Predictions of a model fitted to DFT for real and hypothetical materials:

compound & symmetry & system & theory & ionization potential [eV] \\
\hline
monoclinic Pb4Sn2YAsO13 & #5 & (001) slab & ML-r²SCAN & 5.6 \\
orthorhombic LiBa4BiTe3 & #62 & (102) slab & ML-r2SCAN+rVV10 & 3.6 \\